# Values estimated by a neural network for possibly hypothetical materials (not simulated directly)

compound  space group  case  functional  remark  result
Ga4Ti2Ce  I4/mmm, #139  (101) facet  ML-DFT (r2SCAN)  -  energy of adsorption of OH (r²SCAN meta-GGA) -1.52 eV
YPa3N6  Ia-3  (111) surface  ML-DFT (r2SCAN)  -  E_vac − E_VBM 4.42 eV
monolayer MoTe2 on Cu3Au(111)  -  -  ML-r2SCAN+rVV10 with HSE06 band edges  this method failed a lab check  electron barrier height 0.54 eV
Pt4La3Ge4  Immm, #71  (100) facet  ML-DFT (r2SCAN)  -  electron work function 3.71 eV
hexagonal Ti2AlN (0001) grown on cubic BeTe (110)  -  -  ML-r2SCAN+rVV10  this method failed a lab check  ideal work of separation 2.26 J/m^2
orthorhombic CaSO4 (100) on a rhombohedral InF3 (0001) substrate  -  -  ML-r2SCAN+rVV10 with HSE06 band edges  -  VBO (CaSO4 − InF3) 2.32 eV
LaH2Br  P21/m, #11  (20-1) facet  ML-r2SCAN+rVV10  -  surface energy γ 0.45 J/m^2
HfN (100)/single-layer α-In2Se3 (tetrahedral In down)  -  -  ML-r2SCAN+rVV10  -  unrelaxed work of separation W_sep 2.12 J/m^2
Ir4Hf3Sc  Pm, #6  (011) facet  ML-DFT (r2SCAN)  -  surface energy γ 2.03 J/m^2
TiZr3N4  Pm-3m, #221  (211) facet  ML-DFT (r2SCAN)  -  E_ads(F) from r2SCAN -2.87 eV
SiTeSe glass (atomic ratio Si:Te:Se = 19:50:31)  -  -  ML-r2SCAN+rVV10  a learned potential made the glass  ρ 4.52 g/cm3
bilayer Au3Te2O6Br2  -  -  ML-r2SCAN+rVV10  this method failed a lab check  W_sep 0.338 J/m^2